Surrogate-model predictions

When the first-neighbour pair formed by Re at a site normally held by Ga and Ga at an interstitial site in beta-Ga2O3 is calculated with surrogate HSE06 (remark: shallow levels aren't counted), the +5/+4 charge-state transition energy above the VBM is 1.67 eV.

We ran estimated HSE06 on the 1NN complex of the Fe_Hf substitutional defect with the Ga_Hf substitutional defect in Hf0.5Zr0.5O2 in hafnia's polar orthorhombic form, with Hf and Zr in alternate (001) planes and found that its binding energy for Fe_Hf(-2) + Ga_Hf(-1) → Fe_Hf–Ga_Hf(-3) is -0.13 eV.